{"formula": "intermetallic Li2PdAl", "sg": "#216", "xc": "ML-r2SCAN", "rigidity modulus [GPa]": 33.0}
{"formula": "amorphous Hf35Se58Te7", "xc": "ML-r2SCAN", "remark": "a learned potential made the glass", "static k value": 18.8}
{"formula": "cadmium iron oxide Cd3Fe9O16", "sg": "#57", "xc": "ML-r2SCAN+U", "remark": "without LO-TO splitting", "maximum zone-center phonon frequency (no LO-TO splitting) [cm^-1]": 700}
{"formula": "YSF (yttrium fluorosulfide)", "sg": "#129", "case": "(F_S + S_F) defect complex, charge: 0", "xc": "ML-r2SCAN", "energy required to interchange two atoms on nearby lattice sites [eV]": 2.22}
{"formula": "Nb(110) in contact with Al-terminated Nb2AlC(0001)", "xc": "ML-r2SCAN+rVV10", "remark": "this method failed a lab check", "work of interfacial separation per unit area [J m⁻²]": 4.12}
{"formula": "fluorite CaF2(111) deposited on orthorhombic HfSi(001)", "xc": "ML-r2SCAN+rVV10", "remark": "this method failed a lab check", "interface separation energy [J m⁻²]": 0.86}
{"formula": "CsBe2P3O10", "sg": "C2/c", "xc": "ML-r2SCAN", "valence-band hole effective mass [m_0]": 12.7}
{"formula": "monolayer MoS2 on ZrSiTe", "xc": "ML-r2SCAN+rVV10", "energy per unit area to separate the interface into unrelaxed slabs [J m⁻²]": 0.29}
{"formula": "Hg2Ge2AsP3", "sg": "#5", "case": "substitutional aluminum impurity at the germanium site", "xc": "ML-HSE06", "remark": "further charges may be stable", "ε(0/1−) − Ev [eV]": 0.01}
{"formula": "Tm5Cu5Sn3Pd2", "sg": "P-3m1", "xc": "ML-r2SCAN", "intrinsic resistivity at 300 K [uOhm cm]": 43.0}
{"formula": "AlGeSe", "sg": "#166", "xc": "ML-r2SCAN and r2SCAN+rVV10", "static dielectric constant": 9.2}
{"formula": "Re(0001) in contact with TiAl-terminated Ti3AlC(001)", "xc": "ML-r2SCAN+rVV10", "remark": "this method failed a lab check", "work of interfacial separation per unit area [J m⁻²]": 3.97}
{"formula": "γ-AgI(110) with a fcc Cu(110) overlayer", "xc": "ML-r2SCAN+rVV10 with HSE06 band edges", "remark": "this method failed a lab check", "n-type barrier height [eV]": 0.93}
{"formula": "Te0.76Ga0.12Ge0.12 glass", "xc": "ML-r2SCAN+D3", "remark": "a learned potential made the glass", "E_form [eV per atom]": -0.03}
{"formula": "Be2Ge2SbP3", "sg": "#5", "case": "(001) surface, from the bulk band edges", "xc": "ML-HSE06", "VBM depth below vacuum [eV]": 4.79}
{"formula": "copper mercury aluminum sulfide Cu2HgAlS4", "sg": "#121", "xc": "ML-r2SCAN", "plasma energy [eV]": 2.25}
{"formula": "amorphous Al76Zr24 oxynitride with 48% N", "xc": "ML-r2SCAN+rVV10", "remark": "a learned potential made the glass", "mass per unit volume [g/cc]": 3.83}
{"formula": "intermetallic Pd3Al", "sg": "#225", "case": "neutral aluminum vacancy defect, Al-rich conditions", "xc": "ML-r2SCAN", "formation energy E_f [eV]": 3.44}
{"formula": "Ba2CaWO6 (barium calcium tungstate)", "sg": "#87", "case": "substitutional lanthanum impurity at the calcium site, under the most favorable growth conditions for the defect", "xc": "ML-r2SCAN with HSE06 band edges", "remark": "further charges may be stable", "defect formation energy at mid-gap [eV]": -1.23}
{"formula": "B3AsO6", "sg": "Pa-3", "case": "Al on B's site", "xc": "an ML model of the study of a defect (r2SCAN, against HSE06's band edges)", "remark": "further charges may be stable", "E_form (mid-gap Fermi level, growth conditions favoring the defect) [eV]": 1.67}
{"formula": "Na2LaSbS4", "sg": "#10", "xc": "ML-r2SCAN+rVV10", "valence-band hole effective mass [m_0]": 0.77}
{"formula": "CdSe/ZnS0.125Se0.8125Te0.0625 heterojunction grown on In0.5Al0.5Sb(110)", "xc": "ML-HSE06+SOC", "remark": "this method failed a lab check", "valence-band edge of the first layer above that of the second layer [eV]": -0.38}
{"formula": "HgIn2S4 (mercury indium sulfide)", "sg": "#63", "xc": "ML-r2SCAN, quasi-harmonic to first order", "average linear CTE at room temperature (r2SCAN) [ppm/°C]": 11.6}
{"formula": "Pt2Te3 on 3C-SiC(001)", "xc": "ML-r2SCAN", "interfacial energy per unit area (γ_int) [J m⁻²]": 1.16}